Estimates, from a fitted model

Columns: ML-estimated thermal conductivity [W/(cm K)]; ML-estimated thermal expansion coefficient [10⁻⁶/K]; ML-estimated Debye temperature [kelvins]
GaCa3Sb3 = 0.0148, 15.3, 246
Na0.0001Mg0.0049Mn0.97Fe0.02CO3 = 0.0458, 12.6, 522
Nb0.2Zr0.8SbCo = 0.093, 8.6, 384
B5Dy3O12 = 0.073, 6.6, 637
Zn0.2Mg0.8SnPAs = 0.0281, 5.7, 295
RhTiSb = 0.143, 8.7, 332
In2Ca3As4 = 0.0185, 14.3, 263
RuK12SeN4Cl2S2 = 0.0100, 29.9, 214